Estimates for ideal, clean interfaces

compound	functional	remark	result
tetragonal Nb₅Ge₃(110)/ferroelectric orthorhombic ZrO₂(110) interface	surrogate r2SCAN+rVV10	this method failed a lab check: work of separation	ideal work of separation (W_sep) 2.21 J/m2
Fm-3m TiN(100) on Cmcm ScGe2(001)	surrogate r2SCAN+rVV10	-	ideal work of separation (W_sep) 1.34 J/m2
cubic TaN(100)/rhombohedral Ni₃C(101̄4) interface	surrogate r2SCAN+rVV10	-	ideal work of separation (W_sep) 3.55 J/m2
hexagonal WN(101̄2)/tetragonal AgInSe₂(101) interface	surrogate r2SCAN+rVV10	this method failed a lab check: work of separation	ideal work of separation (W_sep) 2.39 J/m2
cubic VH₂(110)/pyrochlore Bi₂Ir₂O₇(110) interface	surrogate r2SCAN+rVV10	-	ideal work of separation (W_sep) 3.33 J/m2
orthorhombic Cu₃Sn(100)/hexagonal TaB₂(101̄2) interface	surrogate r2SCAN+rVV10	-	ideal work of separation (W_sep) 2.94 J/m2
α-Ti₂Se(010)/cubic SrTl(110) interface	surrogate r2SCAN+rVV10	-	ideal work of separation (W_sep) 1.7 J/m2
C49 ZrSi₂(001)/tetragonal MoO₂(101) interface	surrogate r2SCAN+rVV10	-	ideal work of separation (W_sep) 2.47 J/m2
Pm-3m VTc(111) on Pm-3m TiIr3(110)	surrogate r2SCAN+rVV10	-	ideal work of separation (W_sep) 6.18 J/m2
P2/c Lu2WO6(001) on Ia-3 In2O3(110)	surrogate r2SCAN+rVV10	-	ideal work of separation (W_sep) 2.58 J/m2
cubic LaRh₂(111)/L21 Co₂FeAl(111) interface	surrogate r2SCAN+rVV10	-	ideal work of separation (W_sep) 3.19 J/m2
cubic CoSi(110)/monoclinic Ga₂Se₃(010) interface	surrogate r2SCAN+rVV10	this method failed a lab check: work of separation	ideal work of separation (W_sep) 0.95 J/m2
cubic BaO(100)/cubic SrO(100) interface	surrogate r2SCAN+rVV10	-	ideal work of separation (W_sep) 0.55 J/m2
interface between Fe(110) and CaF₂(111)	surrogate r2SCAN+rVV10	this method failed a lab check: a work of adhesion's change between two substrates	separation work 0.65 J/m2
cubic BeSe(110)/cubic ErAuSn(110) interface	surrogate r2SCAN+rVV10	-	ideal work of separation (W_sep) 1.03 J/m2
I4/mcm Ni2B(211) on F-43m BP(100)	surrogate r2SCAN+rVV10	this method failed a lab check: work of separation	ideal work of separation (W_sep) 3.68 J/m2
P4/nmm LaCuOSe(101) on P4/nmm NdSF(001)	surrogate r2SCAN+rVV10	-	ideal work of separation (W_sep) 0.9 J/m2
cubic ZrIr₃(100)/tetragonal Bi₂OS₂(001) interface	surrogate r2SCAN+rVV10	this method failed a lab check: work of separation	ideal work of separation (W_sep) 2.48 J/m2
hexagonal VB₂(101̄1)/tetragonal BaTiO₃(110) interface	surrogate r2SCAN+rVV10	this method failed a lab check: work of separation	ideal work of separation (W_sep) 1.29 J/m2
Mg(0001) on Sr2TiO4(001) (K2NiF4 structure)	surrogate r2SCAN+rVV10	this method failed a lab check: a work of adhesion's change between two substrates	separation work 0.78 J/m2
trigonal Nd₂O₂S(0001)/rhombohedral RbTmO₂(101̄4) interface	surrogate r2SCAN+rVV10	-	ideal work of separation (W_sep) 1.05 J/m2
cubic Ir(111)/rhombohedral Y₂C(101̄4) interface	surrogate r2SCAN+rVV10	-	ideal work of separation (W_sep) 3.7 J/m2
cubic antiperovskite Ca₃PN(100)/orthorhombic Ca₂Ge(100) interface	surrogate r2SCAN+rVV10	-	ideal work of separation (W_sep) 1.42 J/m2
Pm-3m FeCo(110) on I4/mmm Sr3Ti2O7(001)	surrogate r2SCAN+rVV10	this method failed a lab check: work of separation	ideal work of separation (W_sep) 0.86 J/m2
C15 YRh₂(111)/cubic Rb₂S(111) interface	surrogate r2SCAN+rVV10	this method failed a lab check: work of separation	ideal work of separation (W_sep) 1.28 J/m2
P63/mmc Ti2GaN(0001) on Im-3m Cs(111)	surrogate r2SCAN+rVV10	-	ideal work of separation (W_sep) 0.9 J/m2
interface between Au(001) and MgF₂(101)	surrogate r2SCAN+rVV10	this method failed a lab check: a work of adhesion's change between two substrates	separation work 0.47 J/m2
Fm-3m ScSb(100) on Fm-3m ThN(100)	surrogate r2SCAN+rVV10	-	ideal work of separation (W_sep) 1.49 J/m2
pyrochlore Bi₂Ir₂O₇(100)/tetragonal XeIF₇(001) interface	surrogate r2SCAN+rVV10	this method failed a lab check: work of separation	ideal work of separation (W_sep) 0.55 J/m2
trigonal MgI₂(011̄1)/trigonal La₂O₂S(011̄1) interface	surrogate r2SCAN+rVV10	-	ideal work of separation (W_sep) 0.95 J/m2
rhombohedral Ti₅Al₂C₃(0001)/rhombohedral Ba₂NF(0001) interface	surrogate r2SCAN+rVV10	this method failed a lab check: work of separation	ideal work of separation (W_sep) 1.55 J/m2
CrB-type TaB(010)/tetragonal PdS(001) interface	surrogate r2SCAN+rVV10	this method failed a lab check: work of separation	ideal work of separation (W_sep) 4.44 J/m2